Q: What does ML-r2SCAN meta-GGA give for tetragonal barium magnesium cobalt silicide (Ba<sub>2</sub>MgCo<sub>4</sub>Si<sub>3</sub>) (P-4m2, no. 115)?
A: The density is 5.42 g/cm3.

Task: estimate the ML-r2SCAN meta-GGA result for monoclinic scandium gold antimonide (ScAuSb<sub>2</sub>) (Cm, no. 8).
Answer: density 8.80 g/cm3

Q: What does ML-r2SCAN+rVV10 give for triclinic strontium indium gallium phosphide (Sr<sub>3</sub>In<sub>3</sub>Ga<sub>3</sub>P<sub>8</sub>) (P-1, no. 2)?
A: The density is 4.37 g/cm3.

Task: estimate the ML-r2SCAN+U result for monoclinic ZnSc<sub>2</sub>GeO<sub>6</sub> (P2<sub>1</sub>/c, no. 14).
Answer: density 5.12 g/cm3